Estimates for ideal, clean interfaces

trigonal HfSe₂(0001)/orthorhombic BaPdS₂(010) interface; surrogate r²SCAN+rVV10; separation work 0.41 J/m2